crystal & theory & remark & work of separation [J/m²] \\
\hline
cubic V$_3$Sn (100)/tetragonal CoSn$_2$ (100) interface & ML-r²SCAN+rVV10 & this method failed a lab check & 2.70 \\
orthorhombic LaAsTe (001)/body-centered cubic W (111) interface, fit 3 & ML-r²SCAN+rVV10 & this method failed a lab check & 2.51 \\
rhombohedral NaTmS$_2$ (0001)/rhombohedral La$_2$GeI$_2$ (0001) interface & ML-r²SCAN+rVV10 & this method failed a lab check & 0.26 \\
Fm-3m Pt(100) on Pm-3m Ti3AlC(110) & ML-r²SCAN+rVV10 & this method failed a lab check & 6.49 \\
orthorhombic Ca$_2$SiO$_4$ (100)/orthorhombic ScAlN$_2$ (110) [wurtzite (10-10)] interface & ML-r²SCAN+rVV10 & this method failed a lab check & 1.67 \\
Pnma YF3(101) on Fd-3m Ge(110) & ML-r²SCAN+rVV10 & this method failed a lab check & 0.49 \\
R-3m AgInO2(01-12) on I-43m Ca4Al6O13(100) & ML-r²SCAN+rVV10 & this method failed a lab check & 1.04 \\
cubic HfO$_2$ (110)/orthorhombic Mo$_2$C (101) interface & ML-r²SCAN+rVV10 & this method failed a lab check & 2.61 \\
Fm-3m HfN(100) on P63/mmc Mg(0001) & ML-r²SCAN+rVV10 & this method failed a lab check & 1.44 \\
cubic CsPbF$_3$ (100)/cubic LaAlO$_3$ (100) interface & ML-r²SCAN+rVV10 & this method failed a lab check & 1.76 \\
body-centered cubic W (100)/monoclinic CuAl (10-1) interface, fit 2 & ML-r²SCAN+rVV10 & this method failed a lab check & 4.80 \\
I4/mcm CoSn2(101) on P4/nmm BiOI(001) & ML-r²SCAN+rVV10 & this method failed a lab check & 0.29 \\
hexagonal GaN (11-20)/tetragonal Ca$_4$Sb$_2$O (001) interface & ML-r²SCAN+rVV10 & this method failed a lab check & 1.04 \\
fcc Cu (111)/wurtzite-stannite Cu$_2$HgSiS$_4$ (010) interface & ML-r²SCAN+rVV10 & this method failed a lab check & 1.15 \\
orthorhombic OsAs$_2$ (010)/columbite-type CaNb$_2$O$_6$ (010) interface & ML-r²SCAN+rVV10 & this method failed a lab check & 0.71 \\
P63/mmc Hf2S(10-10) on F-43m SiGe(110) & ML-r²SCAN+rVV10 & this method failed a lab check & 2.31 \\
I4/mcm Ni2B(101) on R-3m B13C2(0001) & ML-r²SCAN+rVV10 & this method failed a lab check & 4.45 \\
bct In (110)/tetragonal Ba$_3$In$_2$O$_6$ (001) interface & ML-r²SCAN+rVV10 & this method failed a lab check & 0.76 \\
monoclinic ScNbO$_4$ (110)/bixbyite Dy$_2$O$_3$ (110) interface & ML-r²SCAN+rVV10 & this method failed a lab check & 2.70 \\
I41/a SrZnF4(001) on Fd-3m ZnAl2O4(100) & ML-r²SCAN+rVV10 & this method failed a lab check & 2.55 \\
tetragonal CuInS$_2$ (110)/orthorhombic Y$_3$TaO$_7$ (110) interface & ML-r²SCAN+rVV10 & this method failed a lab check & 1.12 \\
rhombohedral RbTmS$_2$ (0001)/M-GdNbO$_4$ (110) interface & ML-r²SCAN+rVV10 & this method failed a lab check & 0.67 \\
Im-3m Ta(100) on Pnma SrHfO3(010) & ML-r²SCAN+rVV10 & this method failed a lab check & 2.23 \\
Fm-3m Cu(111) on Pmmn RuB2(001) & ML-r²SCAN+rVV10 & this method failed a lab check & 3.26 \\